Surrogate-model predictions

formula  space group  system  theory  result
zinc-blende SiGe  F-43m  vacancy on the Si site beside Au replacing a Si atom, an ordered alloy  surrogate HSE06  energy released by the reaction Au_Si(-1) + v_Si(-1) → Au_Si–v_Si(-2) 0.47 eV
rutile TiO2  P42/mnm  In replacing a Ti atom paired with a vacancy on the Ti site  estimated HSE06  binding energy (attraction positive) for In_Ti(0) + v_Ti(0) → In_Ti–v_Ti(0) 0.39 eV
tetragonal rutile SnO2  -  Ca_Sn-Na_i pair  ML-HSE06  binding energy (attraction positive) for Ca_Sn(-1) + Na_i(+1) → Ca_Sn–Na_i(0) 0.84 eV
bulk 2H-WSe2  -  Ca replacing a W atom paired with Mg substituting for W  estimated HSE06  Fermi-level-dependent binding energy at mid-gap 0.86 eV
bixbyite Y2O3  -  Te atom occupying an O site beside Ca in place of one Y atom  estimated HSE06  binding energy of the complex formed via Ca_Y(-1) + Te_O(+2) → Ca_Y–Te_O(+1) 1.37 eV
A-La2O3  -  nearest-neighbor pair of indium in place of one lanthanum atom and beryllium in place of one lanthanum atom  surrogate HSE06  stabilization energy of the pair in Be_La(-1) + In_La(0) → Be_La–In_La(-1) 0.29 eV
4H-SiC  -  gallium on the silicon site paired with zinc in place of one carbon atom  ML-predicted HSE06  binding energy of the +1 complex 1.56 eV
monoclinic HfO2  P21/c  complex of C replacing a Hf atom and a H interstitial  surrogate HSE06  neutral-state association energy 2.84 eV
Si2N2O  Cmc21  B_Si-Cu_i pair  ML-estimated HSE06  charge-neutral pair binding energy 5.37 eV
germanium  -  Mg substituting for Ge next to an O interstitial  estimated HSE06  neutral complex dissociation energy 0.51 eV
diamond cubic Si  Fd-3m  interstitial Li atom and the Li_i defect side by side  ML-HSE06  binding energy (positive if they attract) (Fermi level at the conduction band's bottom) -0.03 eV
α-quartz GeO2  P3121  C on Ge's site next to interstitial Li  surrogate HSE06  binding energy of the neutral pair 1.46 eV
alpha-GaN  -  single Y atom replacing Ga directly beside Te substituting for N  ML-predicted HSE06  energy lowering upon pairing, Te_N(+1) + Y_Ga(0) → Te_N–Y_Ga(+1) -0.02 eV
α-Al2O3  -  Ti-on-Al substitution adjacent to the Ba-on-Al substitution  ML-estimated HSE06  binding energy of the complex formed via Ba_Al(-1) + Ti_Al(+1) → Ba_Al–Ti_Al(0) 0.97 eV
zinc-blende ZnSe  -  Ga_Zn-Na_Zn complex  ML-HSE06  binding energy of the neutral pair 2.89 eV
wurtzite ZnO  -  Na_i interstitial beside an extra, interstitial carbon atom  ML-predicted HSE06  neutral-state association energy 0.36 eV
rock-salt MgO  -  nearest-neighbour pair of Ni occupying one Mg site and the Ga-on-Mg substitution  estimated HSE06  energy lowering upon pairing, Ga_Mg(+1) + Ni_Mg(+2) → Ga_Mg–Ni_Mg(+3) -0.72 eV
cubic GaAs  -  complex of one Si atom in place of a host As atom and one Cl atom in place of a host As atom at nearest-neighbour separation  ML-estimated HSE06  binding energy (positive if they attract) (Cl_As(+2) + Si_As(-1) → Cl_As–Si_As(+1)) 0.58 eV
bulk 2H-MoS2  -  Lu on the Mo sublattice paired with La substituting for Mo at nearest-neighbour distance  surrogate HSE06  energy released by the reaction La_Mo(+1) + Lu_Mo(-1) + h⁺ → La_Mo–Lu_Mo(+1) 0.78 eV
cubic BN  -  Cd on B's site next to a vacancy of N  ML-predicted HSE06  binding energy of the neutral pair 7.5 eV
InGaZnO4  P2/m  Mn occupying one Ga site paired with one Zn atom in place of a host Ga atom at nearest-neighbour distance, an ordered alloy  surrogate HSE06  defect-pair binding energy for Mn_Ga(+1) + Zn_Ga(-1) → Mn_Ga–Zn_Ga(0) 0.56 eV
zinc-blende ZnS  -  Cr interstitial beside a S vacancy  estimated HSE06  energy gain upon v_S(+1) + Cr_i(+1) → v_S–Cr_i(+2) 1.05 eV
monoclinic ZrO2  -  Cu on Zr's site next to Ti on Zr's site  surrogate HSE06  binding energy, neutral complex from neutral partners 0.33 eV
litharge-type SnO  -  Mg_Sn-P_O pair  ML-predicted HSE06  neutral complex dissociation energy 0.52 eV
wurtzite AlN  P63mc  complex of substitutional S on the N sublattice and a Ni_i interstitial  estimated HSE06  energy gain upon S_N(+1) + Ni_i(+2) → S_N–Ni_i(+3) -1.15 eV
rhombohedral perovskite LaAlO3  -  Cu on La's site next to Li on La's site  ML-estimated HSE06  stabilization energy of the pair in Cu_La(-2) + Li_La(-2) → Cu_La–Li_La(-4) -0.23 eV
α-quartz SiO2  -  K_Si-Li_i complex  surrogate HSE06  pair binding energy for a Fermi level at the valence band's top 0.06 eV
bixbyite In2O3  -  interstitial In and a single K interstitial on neighbouring sites  ML-estimated HSE06  complex binding energy for total charge +4 -0.91 eV
β-Si3N4  -  Sn-on-Si substitution and substitutional C on the N site side by side  surrogate HSE06  complex binding energy for total charge +1 0.32 eV
cuprite Cu2O  -  first-neighbour pair formed by Ta on the Cu sublattice and a vacant Cu site  ML-estimated HSE06  binding energy with pair and constituents neutral 2.3 eV
CuAu-I ordered InGaAs2  -  W on Ga's site next to a vacancy of In, an ordered alloy  ML-HSE06  charge-neutral pair binding energy 1.47 eV
diamond (C)  -  Au_C-Au_C pair  surrogate HSE06  defect-pair binding energy for Au_C(0) + Au_C(+1) → Au_C–Au_C(+1) 4.88 eV